Crystal  Symmetry  Theory  Volume [Å³ per atom]
CaSc₂Zr₃N₆  C2/m  ML-r2SCAN meta-GGA  12
Ce₂AuSe  Pca2₁  ML-r2SCAN+rVV10  26
Ra₂Ta₂O₇  C2/m  ML-r2SCAN meta-GGA  21
TaAl₂Y  I4/mmm  ML-r2SCAN meta-GGA  20
ZrZn2Ag2Pd  P4/mmm  ML-r2SCAN meta-GGA  16
Cs₆Na₄Li₁₀Th₅Te₂₀  R-3  ML-r2SCAN+rVV10  34
Cs3Ba4In3C6O24  P-1  ML-r2SCAN meta-GGA  16
CuMn₂GaO₆  C2/m  ML-r2SCAN+U  11
Cs₄BiAsI₁₀O₃₀  C2  ML-r2SCANh  19
La₂CoScO₆  Fm-3m  ML-r2SCAN+U  12
CaLa₄As₅  Immm  ML-r2SCAN+rVV10  29
CsSrTaS₄  P2₁/m  ML-r2SCAN+rVV10  30